Surrogate-model predictions

We ran ML-hybrid DFT (HSE06) on Sn(Ga)–Ca(Ga) in β-Ga2O3 and found that its Eb (positive = bound) for Ca(Ga)⁻ + Sn(Ga)⁺ -> (Ca(Ga)-Sn(Ga))⁰ is 0.42 eV. We ran surrogate hybrid DFT (HSE06) on the lithium–vacancy pair moving on the gallium sublattice in zinc blende GaSb (singly negative) and found that its migration barrier is 1.51 eV. When S(i) migration in zinc blende GaAs (doubly negative) is calculated with ML-estimated DFT (r2SCAN), the migration barrier is 1.11 eV. We ran surrogate hybrid DFT (HSE06) on Cu(i)–P(Hf) in monoclinic HfO2 and found that its Eb (positive = bound) for neutral defects is 2.78 eV. When Cd(W)–Ca(W) in 2H-WSe2 is calculated with estimated hybrid DFT (HSE06), the Eb (positive = bound) for neutral defects is 1.34 eV. When the vanadium–vacancy pair moving on the carbon sublattice in 4H-SiC (doubly negative) is calculated with estimated hybrid DFT (HSE06), the migration barrier is 3.93 eV. When Sb(i) migration in zinc blende AlAs (triply positive) is calculated with surrogate hybrid DFT (HSE06), the migration barrier is 1.71 eV. We ran ML-predicted hybrid DFT (HSE06) on Ge(Be)–B(Be) in wurtzite BeO (P6_3mc, no. 186) and found that its Eb (positive = bound) for B(Be)⁻ + Ge(Be)⁰ -> (B(Be)-Ge(Be))⁻ is 1.4 eV. We ran estimated hybrid DFT (HSE06) on Ta migration by the interstitial mechanism in In2O3 (Ia-3) (bixbyite, charge +2) and found that its migration barrier is 1.67 eV. We ran estimated hybrid DFT (HSE06) on C on O's site next to N on O's site in alpha-quartz GeO2 (P3121) (remark: shallow levels aren't counted) and found that its (4+/3+) thermodynamic transition level above the valence band edge is 0.26 eV. We ran ML-predicted hybrid DFT (HSE06) on P migration by the vacancy mechanism in ZnO (P63mc) (wurtzite, on O's site, paired with a vacancy of O, charge +1) and found that its migration barrier is 1.86 eV. When Sr on Zr's site next to interstitial O in monoclinic ZrO2 (P21/c) is calculated with estimated hybrid DFT (HSE06), the Eb (positive = bound) for Sr(Zr)⁰ + O(i)⁺ -> (Sr(Zr)-O(i))⁺ is 1.37 eV.